## BaAlF5 (P21/c), Y on Ba's site
ML-HSE06 results
remark: further charges may be stable
(0/-1) level relative to the valence band maximum: 9.06 eV

## amorphous Ge53Ni47 oxynitride with 40% N
ML-r2SCAN results
remark: a learned potential made the glass
predicted band gap Eg including band-tail states: 2.24 eV

## SrSn0.25Ti0.75O3/Ba0.5Pb0.5Hf0.75Ti0.25O3, coherently strained to (001)-oriented BiAl0.25Sc0.75O3
an ML model of a dielectric-dependent hybrid + SOC results
remark: this method failed a lab check
ΔEc (Ba0.5Pb0.5Hf0.75Ti0.25O3 relative to SrSn0.25Ti0.75O3): 0.51 eV

## Al0.0625Ga0.9375As0.1875Sb0.8125/In0.3125Ga0.6875Sb, coherently strained to (001)-oriented MgSe0.3125Te0.6875
ML-HSE06 + SOC results
remark: this method failed a lab check
ΔEv (Al0.0625Ga0.9375As0.1875Sb0.8125 relative to In0.3125Ga0.6875Sb): 0.00 eV

## Ag2InAlTe4 (I-4, no. 82), antimony at the tellurium position
ML-r2SCAN+rVV10 with HSE06 band edges results
remark: further charges may be stable
(0/-1) level relative to the valence band maximum: 0.47 eV

## CuAl2SiTe6 (R-3m, no. 166)
ML-r2SCAN+rVV10 results
B0: 33.4 GPa

## Ca(001) on Ta2O5(111) (B-type pentoxide structure)
ML-r2SCAN+rVV10 with HSE06 band edges results
ΦBn: 0.39 eV

## Cr (Im-3m, no. 229), isolated Rh solute atom
ML-r2SCAN results
heat of solution with respect to the pure elemental solute: 0.19 eV

## V8CO4 (R-3m)
ML-r2SCAN results
free-carrier plasma frequency: 2.54 eV

## SbY2Br2 (R-3m, no. 166), (0001) slab
ML-r2SCAN+D4 results
work function Φ: 3.62 eV

## Y2Ir3ZnGa4 (P-4m2)
ML-r2SCAN results
G: 23.0 GPa

## Tm2Cu2Pb (Cmmm), (100) surface
ML-r2SCAN results
work function Φ: 3.76 eV